A fitted model's guesses for materials that may not exist (not calculations):

| Crystal | Space group | Theory | Absorptance averaged over the solar spectrum in the opaque limit [%] |
|---|---|---|---|
| Pd$_3$Ba$_{24}$C$_4$N$_8$ | R$\bar{3}$m, #166 | ML-r2SCAN+rVV10 | 68 |
| intermetallic Ba$_3$Y$_2$Sc | Cmmm, #65 | ML-r2SCAN | 43 |
| La2Ge3Si | Pmm2 | ML-r2SCAN | 37 |
| intermetallic Ce$_5$Ru$_3$Al$_2$ | I2$_1$3, #199 | ML-r2SCAN | 42 |
| zinc indium tin antimonide ZnIn$_2$SnSb$_4$ | P$\bar{4}$2c, #112 | ML-r2SCAN+rVV10 | 58 |
| YNiAl11 | C2/m | ML-r2SCAN | 21 |
| intermetallic Ir$_7$Ga | I4/mmm, #139 | ML-r2SCAN | 26 |
| MoNi12Zn3 | P4/mmm | ML-r2SCAN | 31 |
| U2Cr5Se2S8 | F-43m | ML-r2SCAN | 71 |
| intermetallic CuGa$_2$Ca$_6$ | Immm, #71 | ML-r2SCAN | 39 |
| intermetallic ZrW$_2$Mo$_8$ | C2/m, #12 | ML-r2SCAN | 34 |
| La2Ag8Sb | P-31m | ML-r2SCAN | 39 |